Estimates, from a fitted model

# ML-estimated static dielectric constant ε_s
PbZr₀.₂₇Ti₀.₇₃O₃ (P4mm, no. 99) 196
Ca0.3Mg0.7Co0.92Al0.16Si1.92O6 7.9
K₂AlH₂Cl₅O 4.97
SCl₂ 4.48
AgBiTeMoO₈ 25.6
BaZnAs2S7 10.5
P63cm GdZnO3 14.0
Ba0.74Sr0.26TiO3 495
ErZrAsO₆ 15.6
F 2.82
Ti₀.₂₅Zr₀.₂₅Hf₀.₂₅Sn₀.₂₄₇₅Pb₀.₀₀₂₅O₂ 27.6
Sr₀.₉Ca₀.₁LaGaO₄ 22.6
Na₂LiF₃ 6.4
TaTiFeO₆ 37.9
Ta₂SiO₆ 21.2
Pnma CaBrI 6.8
ordered Na₀.₅Li₁.₅O 9.1
YSbCd₂O₆ 15.6
Sr₂ZnPb₂O₇ 17.7
Tl₂Se₃ 28.3
Ba2Mg0.99Zn0.01WO6 18.2
SmGeNbO₆ 21.3
S₀.₄Te₀.₆ 24.5
Li₀.₄Na₀.₆NbO₃ 34.6